Estimated by a model fitted to DFT

Within surrogate HSE06, Lu at a site normally held by Hf with the W-on-Hf substitution as its nearest neighbour in polar orthorhombic HfO2 (remark: shallow levels aren't counted) is found to have a +1/0 thermodynamic level (from VBM) of 3.17 eV.
A nearest-neighbor pair of lanthanum substituting for silicon and arsenic replacing a silicon atom in 4H-SiC (P63mc) was studied in ML-estimated HSE06 (remark: shallow levels aren't counted), where its position of the +1/0 level above the VBM equals 0.73 eV.
Within ML-HSE06, the Y_Si-Mn_i pair in diamond cubic Si (remark: shallow levels aren't counted) is found to have an energy of the +1/0 transition above the valence band top of 0.76 eV.
The B_Zr-C_Zr pair in HfZrO4 (Pc) (an ordered alloy) was studied in ML-estimated HSE06 (remark: shallow levels aren't counted), where its +3/+2 level, VBM-referenced equals 0.85 eV.
Within ML-HSE06, In on B's site next to O on N's site in bulk hexagonal BN (remark: shallow levels aren't counted) is found to have a location of ε(0/-1) above the valence band edge of 3.87 eV.
Within estimated HSE06, a complex of the In-on-Zr substitution and one F atom in an interstitial position at nearest-neighbour separation in monoclinic ZrO2 (remark: shallow levels aren't counted) is found to have a transition level above valence band (0/-2) of 1.69 eV.
A complex of interstitial K and the V_Si defect at nearest-neighbour separation in α-quartz SiO2 was studied in ML-HSE06 (remark: shallow levels aren't counted), where its ε(+1/0) referenced to the valence band edge equals 2.05 eV.